{"formula": "amorphous P12.4Ti12.1Al8.2O67.4", "xc": "ML-r2SCAN with HSE06's shift", "remark": "a learned potential made the glass; this method failed a lab check", "estimated optical band gap Eg from the Tauc plot [eV]": 4.34}
{"formula": "Fm-3m RbCl(100) on Fm-3m K2O(111)", "xc": "ML-r2SCAN+rVV10 with HSE06 band edges", "valence band offset ΔEv (positive if lower in K2O) [eV]": -3.78}
{"formula": "tetragonal PdIn4Au4", "sg": "No. 139", "xc": "ML-r2SCAN", "compression modulus [GPa]": 99}
{"formula": "rhombohedral Sc2CuZn16 (10-14) surface", "sg": "No. 160", "xc": "ML-r2SCAN", "surface energy per unit area [J/m^2]": 1.29}
{"formula": "amorphous iron-molybdenum-boron-phosphorus (36 at.% Fe, 27 at.% Mo, 13 at.% B and 24 at.% P)", "xc": "ML-r2SCAN", "remark": "a learned potential made the glass", "density [g cm⁻³]": 7.39}
{"formula": "orthorhombic Cs2Se2", "sg": "No. 55", "xc": "ML-HSEsol", "remark": "without LO-TO splitting", "highest Γ-point phonon frequency [cm⁻¹]": 248}
{"formula": "trigonal In18RuMoReO36", "sg": "No. 143", "xc": "ML-r2SCAN", "estimated bandgap energy [eV]": 1.29}
{"formula": "monoclinic As2Ti5N3", "sg": "No. 5", "xc": "ML-PBEsol", "compression modulus [GPa]": 200}